Predictions of a model fitted to DFT for known or invented materials (not simulated directly).

ML-HSE06 predicts that Sr2AlSbO5 (Pbcm) has a predicted energy band gap of 4.3 eV.
ML-r²SCAN with HSE06 band edges predicts that RuB2 on β-Ga2O3(-201) (remark: this method failed a lab check) has an E_c − E_F at the interface of -0.1 eV.
ML-r²SCAN predicts that PtVSe2 (P63/mmc) has a free-carrier plasma frequency of 3.0 eV.
ML-HSE06 with spin–orbit coupling gives a ZnₓCd₁₋ₓSe (x = 0.375)/InₓAl₁₋ₓAs (x = 0.5625) heterostructure, pseudomorphic on GaAs(001) (remark: this method failed a lab check) a valence band offset ΔE_v (positive if lower in In₀.₅₆₂₅Al₀.₄₃₇₅As) of -0.7 eV.
ML-r²SCAN predicts that Ti₂Co₂₈C₇N (Pm3̄m, cubic) has a formation energy per atom of 0.1 eV per atom.
ML-HSE06 with spin-orbit coupling where it matters, over all directions predicts that MgIn₂P₂ (P6₃/mmc, hexagonal) has an average electron effective mass of 0.20 m_0.
ML-r²SCAN with HSE06 band edges gives La on Al's site in InAlP2 (I-42d) (in the growth that favours it most) (remark: further charges may be stable) an E_form (E_F at midgap) of 2.3 eV.
ML-r²SCAN with HSE06 band edges predicts that C on the O site in tin dioxide (SnO₂) (Pbcn, orthorhombic) (remark: further charges may be stable) has a transition level ε(0/1+) measured from the VBM of 2.7 eV.
ML-r²SCAN on a learned potential's paths gives Ca migration by the vacancy mechanism in Ca2IrN5 (Pc) (charge: 2, path: the easiest) a barrier height for migration of 1.1 eV.
ML-r²SCAN+rVV10 gives Mn₃F₈ (010) (P2₁/c, monoclinic) (from the bulk band edges) an ionization energy of 7.3 eV.
ML-HSE06 predicts that H in an interstitial position in sulvanite-type copper tantalum telluride (remark: further charges may be stable) has a transition level ε(1-/0) measured from the VBM of 0.9 eV.
ML-DD-RSH-CAM predicts that a vacant O site in WS₃O₉ (P1̄, triclinic) (remark: further charges may be stable) has a transition level ε(1-/0) measured from the VBM of 3.6 eV.